Properties predicted by machine learning for materials that may not exist (not first-principles results):

With ML-r2SCAN+rVV10, we obtain for LiPbInO4 in P4322 an elastic constant (C66) of 33.1 GPa.
With ML-r2SCAN+rVV10, we obtain for Ag2VAlSe4 in I-4, No. 82 a vibrational free energy (200 K) of -4.4 meV/atom.
With ML-r²SCAN, we obtain for Y3Pt5Si2 in P4/mbm a density of 11.7 g/cm³.
With ML-r2SCAN+U shifted to the HSE06 gap, we obtain for Cs2RbAlF6 in R-3m, No. 166 a Abbe number of 102.